formula	space group	case	functional	result
BaSiO3	Pc	(301) surface, from the bulk band edges	ML-HSE06	valence band maximum below the vacuum level 6.65 eV
strontium magnesium zinc silicide (SrMgZn$_{2}$Si)	Imm2	-	ML-r2SCAN	K$_{0}$ 57 GPa
potassium bismuth oxide (KBiO$_{2}$)	Ibam	-	ML-HSE06	electronic dielectric constant 3.65
rubidium lutetium cadmium telluride (RbLuCdTe$_{3}$)	I222	-	ML-r2SCAN+rVV10	predicted VBM–CBM gap 1.91 eV